Estimates from a network trained on simulations for known or invented materials (not first-principles results)

1. Co3FeLi7O43V14 (No. 2): ML-r2SCAN+U estimated band gap 1.86 eV
2. AcKSe2 (No. 166): ML-r2SCAN+rVV10 electron effective mass m* 0.55 m_0
3. CuMgZrO4 (C2221), (011) surface: ML-BEEF-vdW, on RPBE's structures BEEF-vdW nitrogen adsorption energy E_ads 2.16 eV
4. CsAgF2 (R-3m): ML-r2SCAN+rVV10 incompressibility 35.0 GPa
5. MnO3Zr (No. 148): ML-DFT-r2SCAN estimated band gap 2.88 eV
6. AgAl6La11Zn60 (No. 123): ML-DFT-PBEsol incompressibility 83 GPa
7. Ca3Pt4Y (No. 6): ML-DFT-r2SCAN electron-phonon resistivity at 300 K 12.5 micro-ohm cm
8. In0.0625Al0.125Ga0.8125N/AlGaN (Al content 87.5%) heterojunction, (0001) orientation, at the in-plane lattice constant of AlN: ML-HSE06 with spin–orbit coupling (remark: this method failed a lab check) ΔEc (Al0.875Ga0.125N relative to In0.0625Al0.125Ga0.8125N) 1.27 eV
9. glassy Se0.39Te0.29Bi0.25Ga0.07: ML-r2SCAN with HSE06's shift (remark: a learned potential made the glass; this method failed a lab check) estimated Tauc-plot optical bandgap 1.03 eV
10. RuO2 on AlAs(001): ML-DFT-r2SCAN specific interface energy γi -4.29 J m-2
11. SrV2O6 (Pbam), (010) surface: ML-DFT-r2SCAN surface energy 0.47 J m-2
12. zinc germanium phosphide (ZnGeP2) (No. 122), In at the Zn position: an ML model of the study of a defect (r2SCAN, against HSE06's band edges) (remark: further charges may be stable) ΔEf of the defect at midgap under optimal growth conditions for its formation 0.43 eV
13. AuBiHfTe4 (No. 8): ML-DFT-HSE06 estimated band gap 0.61 eV
14. AsBaFMg (No. 129), K at the Ba position, under the most favorable growth conditions for the defect: ML-r2SCAN with HSE06 band edges (remark: further charges may be stable) formation energy with the Fermi level at midgap 0.32 eV
15. O6Pb2SbY (No. 15): ML-r2SCAN+rVV10 incompressibility 126 GPa
16. glassy Al0.85Sn0.15Ox: ML-r2SCAN+rVV10 (remark: a learned potential made the glass) formation energy -2.93 eV per atom